Neural-network predictions (not first-principles results).

Task: estimate the ML-r2SCAN result for Zr3Sn2B4 (P-3m1).
Answer: modulus of rigidity (G) 77 GPa

Task: estimate the ML-r2SCAN+rVV10 result for B2NP (R3m).
Answer: modulus of rigidity (G) 207 GPa

Q: What does ML-HSE06 give for N_S in zirconium trisulfide (P21/m) (remark: further charges may be stable)?
A: The (+/0) level relative to the valence band maximum is 0.48 eV.

Task: estimate the ML-r2SCAN+U result for CeYAsPO6 (P21/m).
Answer: electron effective mass m* 28 m_e

Task: estimate the ML-HSE06 result for K7MgGa7H9N7 (P3m1).
Answer: enthalpy of formation -0.33 eV per atom

Task: estimate the ML-r2SCAN+rVV10 result for Rb4P2O6·4H2O (P21/c).
Answer: bulk modulus B_0 28.7 GPa

Task: estimate the ML-r2SCAN+U result for CuMgO2 (P63/mmc).
Answer: enthalpy of formation -1.80 eV per atom

Q: What does ML-r2SCAN+rVV10 give for Ta0.62Nb0.15Hf0.13Al0.1O2.335 glass (remark: a learned potential made the glass)?
A: The elastic modulus (E) is 94 GPa.

Task: estimate the ML-r2SCAN result for the (010) facet of Ga2TaNb3O12 (Cmmm).
Answer: IP 4.63 eV

Task: estimate the ML-BEEF-vdW, on RPBE's structures result for the (110) facet of RhPdCu2PbAl3 (P4mm).
Answer: adsorption energy ΔE_H calculated with the BEEF-vdW functional -0.21 eV

Q: What does ML-HSE06 give for Hf7Sc2N2O14 (P21)?
A: The optical permittivity ε_opt is 4.51.

Task: estimate the ML-r2SCAN result for Y0.49Si0.46La0.05O1.73 glass (remark: a learned potential made the glass).
Answer: estimated bandgap with tail states 4.57 eV

Q: What does ML-r2SCAN give for neutral Vac_As in Ru3GaAs2 (Pnma) (As-rich conditions)?
A: The formation energy E_f is 3.29 eV.

Q: What does ML-r2SCAN give for the (11-20) facet of TiGd3Tb4N8 (R3m)?
A: The surface energy σ is 1.51 J m⁻².

Task: estimate the ML-r2SCAN result for Rh5CuIn4 (P4/mmm).
Answer: estimated bandgap energy 0.00 eV

Task: estimate the ML-r2SCAN+rVV10 with HSE06 band edges result for monoclinic HfZrO4(102) [ferroelectric hafnia (210)] with a fcc Al(111) overlayer (remark: this method failed a lab check).
Answer: E_c − E_F at the interface 1.37 eV